README: all listed values are machine-learned estimates of what the stated method would give and should not be cited as calculations or measurements. Some random noise has been added.

When a-Ti0.8Si0.2O2 on SiGe(001) with indium occupying one Si site at the interface (remark: an idealized interface; a learned potential made the glass) is treated with ML-predicted r2SCAN, the segregation energy (negative when the best interface site is more stable than a site inside the semiconductor) is -0.1 eV.
If you need the solute segregation energy (energy with the dopant at its preferred interface site less that with it in the semiconductor) for sulfur occupying one Si site placed at the Pt3Ga-on-Si(001) interface (remark: an idealized interface), ML-predicted r2SCAN gives about -2.42 eV.
We report the ML-predicted r2SCAN bulk-to-interface transfer energy (dopant energy at the best interface site minus that in the semiconductor) for the Cr_i defect at the SiGe(110) face beneath a layer of CuAl (remark: an idealized interface) as -2.6 eV.
With ML-predicted r2SCAN, the interface segregation energy (referenced to the dopant inside the semiconductor, negative if the best interface site attracts it) for cobalt at an interstitial site at the boundary between Ge(001) and a film of LaSi (FeB type) (remark: an idealized interface) is -1.9 eV.
Estimated bulk-to-interface segregation energy for boron on a host lattice site at the junction of Ru2Si (Co2Si type) and Ge(110) (remark: an idealized interface) (ML-predicted r2SCAN): -0.6 eV.
ML-predicted r2SCAN predicts the segregation energy (best interface site versus semiconductor bulk, negative values favour pile-up) for the Mo3Ge/Si(110) heterointerface hosting interstitial nickel (remark: an idealized interface) to be -1.70 eV.
For reference, the ML-predicted r2SCAN bulk-to-interface segregation energy for V3Pd (relaxed from COD 1523039) on Ge(110) with one nickel atom in an interstitial position at the interface (remark: an idealized interface) is -1.8 eV.
The value we adopt for the ML-predicted r2SCAN best-site segregation energy (interface minus semiconductor interior) of an interstitial copper atom in the interfacial region of a-Sn0.6Zn0.4O1.6/Si(001) (remark: an idealized interface; a learned potential made the glass) is about -0.47 eV.
The interfacial segregation energy (energy at the preferred interface site, taking the semiconductor interior as zero) for one tungsten atom in an interstitial position at the boundary between Si(110) and a film of Gd3Si5 (remark: an idealized interface), according to ML-predicted r2SCAN, is -2.9 eV.
